At the ML-HSE06 level, the (010) face of orthorhombic MnSn2O6 (Pbcn) (from the bulk band edges) shows an ionization energy of 8.72 eV. At the ML-HSE06 level, the (10-10) surface of Li2TiF6 (P-3m1) (from the bulk band edges) shows an ionization energy of 10.37 eV. According to ML-r2SCAN, the (11-1) face of monoclinic FeBi2Sb4Te5S5 (Cm) (from the bulk band edges) has an ionization energy of 4.81 eV. At the ML-HSE06 level, the (001) face of tetragonal Zn3MgS4 (I-42m) (from the bulk band edges) shows an ionization energy of 6.52 eV. According to ML-r2SCAN, the (100) face of monoclinic Ba2YF7 (P21/c) (from the bulk band edges) has an ionization energy of 7.75 eV. At the ML-HSE06 level, the (001) face of orthorhombic LaFeO3 (Pnma) (from the bulk band edges) shows an ionization energy of 6.26 eV. At the ML-r2SCAN level, the (131) face of orthorhombic Al2TiO5 (Cmcm) (from the bulk band edges) shows an ionization energy of 7.31 eV. At the ML-r2SCAN+rVV10 level, the (100) surface of C14H16CdAs2O6Ba (C2/c) (from the bulk band edges) shows an ionization energy of 5.58 eV.